Approximate values from a learned model for real and hypothetical materials (not first-principles results)

compound  space group  case  functional  remark  formation energy with Fermi level in mid gap [eV]
ordered Sr0.875Ca0.125AgSb  Pmn2_1  silver antisite on the strontium site, in the growth that favours it most  ML-r2SCAN+rVV10 with HSE06 band edges  further charges may be stable  0.59